Crystal  Space group  Theory  Remark  Result
NaNdGa4Se8  Fddd  ML-r2SCAN shifted to the HSE06 gap  -  threshold energy for direct absorption of 1 per micrometer 2.83 eV
Zn4RuCd  F-43m  ML-r2SCAN  -  g(E_F) 0.338 per eV per atom
Ge(110) with an AuGa2 overlayer  -  ML-r2SCAN with HSE06 band edges  this method failed a lab check  Schottky barrier height for holes -0.06 eV
MgCdAs2O7  C2  ML-r2SCAN  -  gap to the next-higher conduction band 3.33 eV
Mg7Ga2Al2  C2/m  ML-r2SCAN  -  min. plasma freq. 5.46 eV
magnesium fluoride  No. 136  ML-r2SCAN  -  largest phonon DOS gap 0 cm⁻¹
Sr2CaZr2ScN6  No. 156  ML-r2SCAN  -  bulk modulus divided by modulus of rigidity 1.62
Sr3Mg3CdF14  No. 119  ML-r2SCAN  -  largest thickness-shear coupling k² 1.9 %